Estimates for ideal, clean interfaces

P63/mmc Er(10-10) on C2/c Ta2O5(100) was studied in ML-predicted r2SCAN+rVV10 (remark: this method failed a lab check: work of separation), where its work of separation equals 2.71 J/m².